Approximate values from a learned model for possibly hypothetical materials (not first-principles results)

[ML-r2SCAN with HSE06 band edges] ZrRu on 6H-SiC(0001) (remark: this method failed a lab check): φBn = 1.15 eV
[ML-r2SCAN with HSE06 band edges] YNi on 6H-SiC(0001) (remark: this method failed a lab check): φBn = 0.89 eV
[ML-r2SCAN with HSE06 band edges] Ta2AlC/Si(001) stack (remark: this method failed a lab check): φBn = 0.27 eV
[ML-r2SCAN with HSE06 band edges] ScSb/AlGaN2(0001) stack (remark: this method failed a lab check): φBn = 1.61 eV
[ML-r2SCAN with HSE06 band edges] Ti3SiC2/c-BN(110) stack (remark: this method failed a lab check): φBn = 3.29 eV
[ML-r2SCAN with HSE06 band edges] Cr3Ge/4H-SiC(0001) stack (remark: this method failed a lab check): φBn = 1.09 eV
[ML-r2SCAN with HSE06 band edges] CaAg/InAlP2(001) stack (remark: this method failed a lab check): φBn = 0.73 eV
[ML-r2SCAN with HSE06 band edges] MgCu2/Si(111) stack (remark: this method failed a lab check): φBn = 0.51 eV